Machine-learning estimates, not calculations

| Compound | Symmetry | System | Method | Remark | Result |
|---|---|---|---|---|---|
| 2H-tungsten diselenide | P6_3/mmc, no. 194 | defect pair of a nitrogen substitutional on selenium and a phosphorus substitutional on tungsten (N(Se)–P(W)) | ML-predicted hybrid DFT (HSE06) | shallow levels aren't counted | (0/−) thermodynamic transition level above the valence band edge 0.62 eV |
| bixbyite In2O3 | Ia-3 | Ge on In's site next to Si on O's site | ML-estimated hybrid DFT (HSE06) | shallow levels aren't counted | (+/0) thermodynamic transition level above the valence band edge 2.16 eV |
| hexagonal lanthana | P-3m1, no. 164 | defect pair of a silicon substitutional on lanthanum and a silicon substitutional on lanthanum (Si(La)–Si(La)) | estimated hybrid DFT (HSE06) | shallow levels aren't counted | (0/2−) thermodynamic transition level below the conduction band edge 0.61 eV |
| HZO (HfZrO4) | Pc, no. 7 | defect pair of a gallium substitutional on zirconium and a sodium substitutional on zirconium (Ga(Zr)–Na(Zr)), atomically ordered alloy | ML-hybrid DFT (HSE06) | shallow levels aren't counted | (−/2−) thermodynamic transition level above the valence band edge 1.24 eV |